Surrogate-model predictions

When P4/mmm MnPd(110) on Pnma Cr3C(011) is calculated with ML-estimated r2SCAN+rVV10, the work of separation is 4.13 J m⁻².
We ran ML-estimated r2SCAN+rVV10 on ZrRh<sub>3</sub>(111) covered by BaMoO<sub>3</sub>(110) and found that its work of separation is 1.96 J m⁻².